Machine-learning estimates, not calculations

{"compound": "film of bcc Mo(100) on tetragonal Y2BiO2(001)", "method": "ML-estimated r²SCAN+rVV10", "work per unit area to separate the interface into two free surfaces [J m-2]": 2.7}
{"compound": "film of trigonal TiTe2(0001) on orthorhombic ZnSiN2(100)", "method": "ML-estimated r²SCAN+rVV10", "remark": "this method failed a lab check: work of separation", "work per unit area to separate the interface into two free surfaces [J m-2]": 0.5}
{"compound": "K(110)/Nb2O5(100) interface", "method": "ML-estimated r²SCAN+rVV10", "remark": "this method failed a lab check: a work of adhesion's change between two substrates", "reversible work per unit area to separate the interface into two free surfaces [J m-2]": 1.2}
{"compound": "film of cubic ScPt(111) on hexagonal AuSn(10-11)", "method": "ML-estimated r²SCAN+rVV10", "work per unit area to separate the interface into two free surfaces [J m-2]": 2.5}
{"compound": "R-3m Bi(01-12) on I41/amd WB(001)", "method": "ML-estimated r²SCAN+rVV10", "work per unit area to separate the interface into two free surfaces [J m-2]": 1.6}
{"compound": "film of hexagonal Pt2Ge(10-11) on tetragonal Nb3Si2(100)", "method": "ML-estimated r²SCAN+rVV10", "work per unit area to separate the interface into two free surfaces [J m-2]": 4.2}
{"compound": "Ca(001)/ZnO(10−10) interface", "method": "ML-estimated r²SCAN+rVV10", "remark": "this method failed a lab check: a work of adhesion's change between two substrates", "reversible work per unit area to separate the interface into two free surfaces [J m-2]": 1.9}
{"compound": "I41md NbAs(001) on Pnma BaBr2(100)", "method": "ML-estimated r²SCAN+rVV10", "remark": "this method failed a lab check: work of separation", "work per unit area to separate the interface into two free surfaces [J m-2]": 0.9}